ML estimates for known or invented materials (not first-principles results):

According to ML-r2SCAN, C and N on each other's sites in Ti5CN4 (R-3m) (charge: 0) has a formation energy of a pair of neighbouring anti-site defects of -0.16 eV. According to ML-r2SCAN, Y$_{3}$TiIn$_{16}$Mo$_{4}$ (R$\bar{3}$m) has a formation energy per atom of -0.18 eV per atom. According to ML-r2SCAN, La$_{2}$O$_{3}$ (lanthanum oxide) (R$\bar{3}$c) (temperature: 300) has a directionally averaged lattice thermal conductivity κ$_{l}$ at room temperature for a monoisotopic composition (Peierls–Boltzmann equation, r2SCAN) of 5.7 W/m-K. According to an ML model of a dielectric-dependent hybrid with spin–orbit coupling, the junction between β-Al$_{1.25}$In$_{0.25}$Ga$_{0.5}$O$_{3}$ and β-(Al$_{x}$Ga$_{1-x}$)$_{2}$O$_{3}$ (x = 0.125) on β-Al$_{0.25}$Ga$_{1.75}$O$_{3}$(010) (remark: this method failed a lab check) has a CBM of β-Al$_{0.25}$Ga$_{1.75}$O$_{3}$ relative to β-Al$_{1.25}$In$_{0.25}$Ga$_{0.5}$O$_{3}$ of -0.49 eV. According to ML-r²SCAN with hybrid band edges, a Ta$_{0.8}$Mg$_{0.2}$O$_{2.2}$/InGaSb$_{2}$ stack (remark: a learned potential made the glass; this method failed a lab check) has a CBM of Ta$_{0.8}$Mg$_{0.2}$O$_{2.2}$ relative to InGaSb$_{2}$ of 2.23 eV. According to ML-r2SCAN, Y$_{2}$AgGa$_{3}$ (P6$_{3}$/mmc) has an estimated band-gap energy of 0.00 eV. At the ML-HSE06 level, a selenium-site vacancy in Mo$_{2}$SeO$_{3}$ (P3m1) (remark: further charges may be stable) shows an acceptor ionization energy (0/1-) of 1.16 eV. At the ML-r2SCAN level, a neutral oxygen-site vacancy in La$_{4}$Ti$_{5}$Ge$_{4}$O$_{22}$ (C2/m) (O-rich) shows a ΔE$_{f}$ of 3.85 eV. According to ML-r2SCAN, W at infinite dilution in Sc (scandium) (Im$\bar{3}$m) has a solution enthalpy referenced to the pure solute element of 1.15 eV. At the ML-r2SCAN level, a NiSb$_{2}$ contact to GaN(000$\bar{1}$) shows an interfacial energy σ of 1.59 J/m^2. According to ML-r2SCAN, amorphous Hf26Ga19Se55 (remark: a learned potential made the glass) has a static dielectric constant of 17.5. At the ML-r²SCAN+rVV10 with HSE06 band edges level, Cu(001) on Mg-ended KMgF3(001) (cubic perovskite structure) shows an n-type Schottky barrier height of 4.51 eV.